Estimates for ideal, clean interfaces

[ML-estimated r2SCAN+rVV10] P6/mmm vanadium diboride (10-12)/Pnma BiCuS2 (001) stack (remark: this method failed a lab check: work of separation): work of separation = 2.77 J/m²
[ML-estimated r2SCAN+rVV10] P63/mmc Ti(0001) on I-42m Cu2HgGeS4(103) (remark: this method failed a lab check: work of separation): work of separation = 3.79 J/m²
[ML-estimated r2SCAN+rVV10] P63/mmc dihafnium sulfide (10-10)/P63/mmc Ta2AlC (0001) stack: work of separation = 3.61 J/m²
[ML-estimated r2SCAN+rVV10] titanium monoboride (101) (FeB type) with a thallium (0001) overlayer (remark: this method has passed no lab check, and failed one on pairs that react): work of separation = 1.77 J/m²
[ML-estimated r2SCAN+rVV10] Pnma ZrPtGe (101)/Pm-3m BaMoO3 (100) stack: work of separation = 2.2 J/m²
[ML-estimated r2SCAN+rVV10] Fm-3m xenon (110)/Pm-3m potassium auride oxide (110) stack: work of separation = 0.15 J/m²
[ML-estimated r2SCAN+rVV10] I41md niobium phosphide (001)/R-3m thorium(IV) nitride (0001) stack (remark: this method failed a lab check: work of separation): work of separation = 3.1 J/m²
[ML-estimated r2SCAN+rVV10] P42/nmc HfO2(100) on Cmcm YBO3(100): work of separation = 1.81 J/m²
[ML-estimated r2SCAN+rVV10] Cmcm CaTi2O4(001) on Fm-3m Rh(111): work of separation = 2.57 J/m²
[ML-estimated r2SCAN+rVV10] C2221 Y3TaO7(010) on Pnma CaTiO3(010): work of separation = 1.27 J/m²
[ML-estimated r2SCAN+rVV10] Fm-3m nickel disilicide (111)/I4/mcm Ta2Ni (211) stack: work of separation = 4.35 J/m²
[ML-estimated r2SCAN+rVV10] Pm-3m Pd3Sn (111)/Pm-3m trinickel silicide (110) stack: work of separation = 3.66 J/m²